Surrogate-model predictions

Fm-3m HfC(100) on Cmmm CdUO4(010) by ML-estimated r2SCAN+rVV10 (remark: this method failed a lab check: work of separation) => interfacial work of separation 1.2 J/m^2
film of SrSn(001) (Cmcm) on TbZn(100) (Pm$\bar{3}$m) by ML-estimated r2SCAN+rVV10 => interfacial work of separation 1.69 J/m^2
film of NbB(010) (Cmcm) on Pt$_{3}$Si(10$\bar{1}$) (C2/m) by ML-estimated r2SCAN+rVV10 => interfacial work of separation 4.89 J/m^2
film of Fe(110) (Im$\bar{3}$m) on Zr$_{3}$AlN(001) (Cmcm) by ML-estimated r2SCAN+rVV10 => interfacial work of separation 3.84 J/m^2
Fm-3m ZrB12(111) on P63/mmc MoSe2(0001) by ML-estimated r2SCAN+rVV10 (remark: this method failed a lab check: work of separation) => interfacial work of separation 0.41 J/m^2
film of Mo(110) (Im$\bar{3}$m) on Ru$_{5}$Si$_{3}$(010) (Pbam) by ML-estimated r2SCAN+rVV10 => interfacial work of separation 4.93 J/m^2
Fm-3m PbSe(110) on R-3m RbSmO2(10-14) by ML-estimated r2SCAN+rVV10 => interfacial work of separation 0.54 J/m^2
film of GaF$_{3}$(10$\bar{1}$4) (R$\bar{3}$c) on NaCl(110) (Fm$\bar{3}$m) by ML-estimated r2SCAN+rVV10 => interfacial work of separation 0.81 J/m^2
film of NdTe(100) (Fm$\bar{3}$m) on Lu$_{2}$O$_{3}$(100) (Ia$\bar{3}$) by ML-estimated r2SCAN+rVV10 (remark: this method failed a lab check: work of separation) => interfacial work of separation 1.09 J/m^2
film of Cr$_{2}$AlC(0001) (P6$_{3}$/mmc) on Gd$_{2}$Ti$_{2}$O$_{7}$(100) (Fd$\bar{3}$m) by ML-estimated r2SCAN+rVV10 (remark: this method failed a lab check: work of separation) => interfacial work of separation 1.82 J/m^2
R-3m PtTe(0001) on P4/mmm NbRu(110) by ML-estimated r2SCAN+rVV10 => interfacial work of separation 2.36 J/m^2
film of NdPt$_{2}$(100) (Fd$\bar{3}$m) on V$_{8}$N(110) (P4$_{2}$/mnm) by ML-estimated r2SCAN+rVV10 => interfacial work of separation 4.15 J/m^2
Ibam Ba2ZnSb2(010) on P-4m2 AlInAs2(100) [zincblende (110)] by ML-estimated r2SCAN+rVV10 => interfacial work of separation 0.56 J/m^2
film of Ti$_{5}$Te$_{4}$(110) (I4/m) on ZnSnF$_{6}$(01$\bar{1}$2) (R$\bar{3}$) by ML-estimated r2SCAN+rVV10 (remark: this method failed a lab check: work of separation) => interfacial work of separation 0.58 J/m^2
film of Ti(10$\bar{1}$1) (P6$_{3}$/mmc) on Ru(0001) (P6$_{3}$/mmc) by ML-estimated r2SCAN+rVV10 => interfacial work of separation 5.49 J/m^2
film of TiSi$_{2}$(010) (Cmcm) on Li$_{3}$Sb(100) (Fm$\bar{3}$m) by ML-estimated r2SCAN+rVV10 (remark: this method failed a lab check: work of separation) => interfacial work of separation 1.4 J/m^2
film of Ca$_{4}$Bi$_{2}$O(001) (I4/mmm) on CaS(100) (Fm$\bar{3}$m) by ML-estimated r2SCAN+rVV10 => interfacial work of separation 0.48 J/m^2
P4/nmm LaOF(001) on Fm-3m GeTe(110) by ML-estimated r2SCAN+rVV10 => interfacial work of separation 0.45 J/m^2
film of TiO(201) (C2/m) on KYS$_{2}$(10$\bar{1}$4) (R$\bar{3}$m) by ML-estimated r2SCAN+rVV10 (remark: this method failed a lab check: work of separation) => interfacial work of separation 1.23 J/m^2
film of CoSn(10$\bar{1}$0) (P6/mmm) on LaZn$_{5}$(10$\bar{1}$0) (P6/mmm) by ML-estimated r2SCAN+rVV10 => interfacial work of separation 3.38 J/m^2
film of PbSe(110) (Fm$\bar{3}$m) on Ga$_{2}$Se$_{3}$(010) (Cc) by ML-estimated r2SCAN+rVV10 => interfacial work of separation 0.57 J/m^2
film of Pd(110) (Fm$\bar{3}$m) on SrUO$_{4}$(01$\bar{1}$2) (R$\bar{3}$m) by ML-estimated r2SCAN+rVV10 (remark: this method failed a lab check: work of separation) => interfacial work of separation 1.27 J/m^2
film of CdS(100) (F$\bar{4}$3m) on MgAl$_{2}$O$_{4}$(100) (Fd$\bar{3}$m) by ML-estimated r2SCAN+rVV10 => interfacial work of separation 2.07 J/m^2
film of W(110) (Im$\bar{3}$m) on Hf$_{3}$AlN(001) (Cmcm) by ML-estimated r2SCAN+rVV10 => interfacial work of separation 4.33 J/m^2
film of WB$_{2}$(0001) (P6$_{3}$/mmc) on MgBe$_{2}$N$_{2}$(0001) (P$\bar{3}$m1) by ML-estimated r2SCAN+rVV10 (remark: this method failed a lab check: work of separation) => interfacial work of separation 4.08 J/m^2
film of ScCl$_{3}$(0001) (R$\bar{3}$) on InSe(0001) (P6$_{3}$/mmc) by ML-estimated r2SCAN+rVV10 => interfacial work of separation 0.18 J/m^2
Sr(111) on Zr-ended Zr2SnC(0001) (211 MAX structure) by ML-estimated r2SCAN+rVV10 (remark: this method has passed no lab check, and failed one on pairs that react) => interfacial work of separation 1.64 J/m^2
film of Ca$_{4}$P$_{2}$O(110) (I4/mmm) on Nd$_{2}$O$_{2}$Se(01$\bar{1}$1) (P$\bar{3}$m1) by ML-estimated r2SCAN+rVV10 => interfacial work of separation 0.8 J/m^2
film of K$_{2}$S(110) (Fm$\bar{3}$m) on Ho$_{2}$O$_{2}$Se(01$\bar{1}$1) (P$\bar{3}$m1) by ML-estimated r2SCAN+rVV10 => interfacial work of separation 0.43 J/m^2
film of Zr$_{3}$Te(101) (I$\bar{4}$) on LiF(100) (Fm$\bar{3}$m) by ML-estimated r2SCAN+rVV10 (remark: this method failed a lab check: work of separation) => interfacial work of separation 0.43 J/m^2
P63mc Ru7B3(0001) on P-3m1 ZrS2(0001) by ML-estimated r2SCAN+rVV10 (remark: this method failed a lab check: work of separation) => interfacial work of separation 2.12 J/m^2
film of SrTl(110) (Pm$\bar{3}$m) on MgGeAs$_{2}$(001) (I$\bar{4}$2d) by ML-estimated r2SCAN+rVV10 (remark: this method failed a lab check: work of separation) => interfacial work of separation 1.47 J/m^2